crystal & space group & functional & reflectance (λ = 650 nm) [%] \\
\hline
Ca14In7FeCoSn21Ir28 & P-3m1 & ML-r2SCAN & 52.5 \\
rhombohedral W₆Co₆Si & No. 166 & ML-r2SCAN & 60.2 \\
Ta5Ga11 & P4mm & ML-r2SCAN & 53.1 \\
tetragonal Ba₂Au₄Sn₃Ge & No. 115 & ML-r2SCAN & 56.3 \\
YRuAsO & P4/nmm & ML-r2SCAN & 43.1 \\
cubic LiRhCuSn & No. 216 & ML-r2SCAN & 58.8 \\
orthorhombic Ba₃Pd₃Ru₂ & No. 63 & ML-r2SCAN & 48.8 \\
trigonal YCaGa₂Al₂ & No. 164 & ML-r2SCAN & 50.8 \\
La4Y4Cu2Pt & Amm2 & ML-r2SCAN & 62.5 \\
orthorhombic TcGe₅ & No. 65 & ML-r2SCAN & 54.2 \\
tetragonal CaIn₂Al & No. 123 & ML-r2SCAN & 79.6 \\
tetragonal LaPt₂PAs & No. 129 & ML-r2SCAN & 43.8 \\